Estimates, from a fitted model

For each compound: ML-estimated enthalpy of formation [eV per atom]; ML-estimated total thermal conductivity [W/mK]; ML-estimated melting point [kelvin]; ML-estimated highest optical phonon frequency [wavenumbers]; ML-estimated bulk modulus K [GPa]
Sr3Ga2P4: -1.0 2.23 1547 349 53
Nb2Te2S9: -0.56 1.73 914 473 24.9
Sr2Mg3Zr5O15: -3.6 3.60 2465 776 158
calcium aluminum nitride (Ca2AlN): -0.75 18.2 1374 501 56
potassium copper bromide (K4CuBr6): -1.6 0.81 731 210 14.8
gadolinium iridium oxide (Gd6IrO11): -3.3 2.81 2185 670 152
cobalt chloride (CoCl3): -0.9 1.89 515 382 23.1
CsLaF4: -4.0 1.97 1226 363 44.0
intermetallic Zr2Cu3: -0.15 17.6 1227 229 116
sodium rhodium fluoride (NaRhF4): -2.2 2.90 970 574 57
intermetallic Nb2Y: 0.00 13.3 1798 226 105
Y2Sb4O13: -2.3 7.7 1899 751 143
NaSiNS: -1.2 5.4 1321 971 61
Zn0.7Mn0.3O: -1.9 7.6 1827 554 135
B2Se3: -0.23 8.7 762 903 18.3
intermetallic Cu2Pd: -0.11 215 1323 235 156
Si3Pd2: -0.39 34.9 1238 388 145
Al9Cu6Si4: -0.15 53 981 357 111
YbEu2CdP3: -1.2 1.96 1565 291 60
As2NiO7PbSr: -1.8 1.64 1386 870 69
Na2TeCl4: -1.4 0.71 566 292 15.5
TiBiO3: -2.3 1.78 1520 710 124
RbHfO3: -3.0 8.6 2081 619 141
neodymium cobalt manganese oxide (NdCo0.97Mn0.03O2.985): -2.6 4.39 2000 669 172
sodium gallium palladium fluoride (NaGaPdF6) (P-31c): -2.5 3.06 992 602 56
La6Ni3S2O16: -2.8 2.28 1853 931 119
yttrium palladium gold fluoride (Y2PdAuF11): -2.9 1.39 885 629 33.3
Ti0.9Si0.1N: -1.7 27.7 2706 666 294
intermetallic Na2Gd (Cmcm): 0.08 16.2 656 159 13.0
bismuth palladium sulfide (BiPd3S4): -0.40 2.90 1149 365 84
strontium oxide (SrO12): -0.39 1.15 436 1466 17.7
intermetallic La0.998Y0.002: -0.02 12.3 1199 121 27.5